Properties predicted by machine learning for possibly hypothetical materials.

With ML-r²SCAN+rVV10, we obtain for a film of Pt(001) on B-terminated ScB₂(0001) (remark: this method failed a lab check) a work of separation W_sep of 5.20 J/m^2.
Calculations on a film of Al(001) on N-terminated Ta₂N(112̄1) with ML-r²SCAN+rVV10 (remark: this method failed a lab check) yield a work of separation W_sep of 2.22 J/m^2.
Calculations on a film of Tl(0001) on TiO2-terminated SrTiO₃(001) with ML-r²SCAN+rVV10 (remark: this method failed a lab check) yield a work of separation W_sep of 0.63 J/m^2.
With ML-r²SCAN+rVV10, we obtain for Sb(0001) on PtSi(011) (MnP structure) (remark: this method failed a lab check) a work of separation W_sep of 0.92 J/m^2.
Calculations on Sr(111) on MgF2(101) (rutile structure) with ML-r²SCAN+rVV10 (remark: this method failed a lab check) yield a work of separation W_sep of 0.67 J/m^2.
With ML-r²SCAN+rVV10, we obtain for a film of Sb(0001) on V-terminated V₃Si(001) (remark: this method failed a lab check) a work of separation W_sep of 2.02 J/m^2.
With ML-r²SCAN+rVV10, we obtain for a film of Ag(001) on Sr-terminated SrSnO₃(010) (remark: this method failed a lab check) a work of separation W_sep of 0.70 J/m^2.
With ML-r²SCAN+rVV10, we obtain for a film of In(101) on BaSO₄(001) (remark: this method failed a lab check) a work of separation W_sep of 0.31 J/m^2.
With ML-r²SCAN+rVV10, we obtain for a film of Ru(0001) on Pd₂Si(0001) (remark: this method failed a lab check) a work of separation W_sep of 3.68 J/m^2.
Calculations on a film of Au(111) on ThO₂(110) with ML-r²SCAN+rVV10 (remark: this method failed a lab check) yield a work of separation W_sep of 0.81 J/m^2.
Calculations on a film of Ag(001) on CaWO₄(001) with ML-r²SCAN+rVV10 (remark: this method failed a lab check) yield a work of separation W_sep of 0.47 J/m^2.
Calculations on Co(0001) on NaF(001) (rock salt structure) with ML-r²SCAN+rVV10 (remark: this method failed a lab check) yield a work of separation W_sep of 0.39 J/m^2.
With ML-r²SCAN+rVV10, we obtain for Pt3Sn(111) on WSi2(110) (molybdenum disilicide structure) (remark: this method failed a lab check) a work of separation W_sep of 3.58 J/m^2.
Calculations on a film of Cu(111) on TiSi-terminated Ti₅Si₃(101̄1) with ML-r²SCAN+rVV10 (remark: this method failed a lab check) yield a work of separation W_sep of 3.13 J/m^2.
With ML-r²SCAN+rVV10, we obtain for a film of Pt(001) on Mo-terminated MoB₂(0001) (remark: this method failed a lab check) a work of separation W_sep of 5.76 J/m^2.
Calculations on a film of Co(0001) on Ni₂Si(100) with ML-r²SCAN+rVV10 (remark: this method failed a lab check) yield a work of separation W_sep of 3.84 J/m^2.